Machine-learning estimates, not calculations

Calculations on TiAl (001)/ZrIr₃ (111) with estimated r2SCAN+rVV10 yield a work per unit area to separate the interface into two free surfaces of 5.42 J m⁻².
With estimated r2SCAN+rVV10, we obtain for R-3m Bi3Se4(0001) on Pm-3m AuZn(111) a work per unit area to separate the interface into two free surfaces of 0.77 J m⁻².
Calculations on BiI₃ (0001)/Bi₂Se₃ (0001) with estimated r2SCAN+rVV10 yield a work per unit area to separate the interface into two free surfaces of 0.25 J m⁻².
With estimated r2SCAN+rVV10, we obtain for Fm-3m Rh(111) on I4/mmm Gd2BiO2(101) a work per unit area to separate the interface into two free surfaces of 2.27 J m⁻².
With estimated r2SCAN+rVV10, we obtain for R3m NiS(11-20) on P63mc GaN(10-10) (remark: this method failed a lab check: work of separation) a work per unit area to separate the interface into two free surfaces of 1.03 J m⁻².
Calculations on RuSi (110)/SrSnO₃ (001) with estimated r2SCAN+rVV10 yield a work per unit area to separate the interface into two free surfaces of 2.1 J m⁻².
Calculations on ScPtSb (100)/MgF₂ (110) with estimated r2SCAN+rVV10 yield a work per unit area to separate the interface into two free surfaces of 0.78 J m⁻².
Calculations on Nb₃B₄ (001)/Cu₃Ge (100) with estimated r2SCAN+rVV10 yield a work per unit area to separate the interface into two free surfaces of 3.55 J m⁻².
With estimated r2SCAN+rVV10, we obtain for Ba₂CaWO₆ (110)/Ba₂PdF₆ (100) a work per unit area to separate the interface into two free surfaces of 1.28 J m⁻².
With estimated r2SCAN+rVV10, we obtain for Fm-3m Fe3Al(110) on Amm2 BaTiO3(010) (remark: this method failed a lab check: work of separation) a work per unit area to separate the interface into two free surfaces of 1.8 J m⁻².
Calculations on F-43m GaP(110) on R-3m NaLuS2(10-14) with estimated r2SCAN+rVV10 yield a work per unit area to separate the interface into two free surfaces of 0.64 J m⁻².
With estimated r2SCAN+rVV10, we obtain for Ga (111)/Sn (100) a work per unit area to separate the interface into two free surfaces of 1.23 J m⁻².